crystal & space group & functional & result \\
\hline
half-Heusler ZrPtSn & - & ML-DFT (r2SCAN) & zero-point vibrational energy 27.7 meV/atom \\
La$_5$Au$_2$Sn & Pbam & ML-r²SCAN+rVV10 & crystallographic density D$_x$ 8.10 g/cc \\